Q: What does ML-HSE06 give for SrCa<sub>4</sub>Se<sub>5</sub> in C2/m?
A: The electronic polarizability α<sub>e</sub> is 35.4 Å³ per formula unit.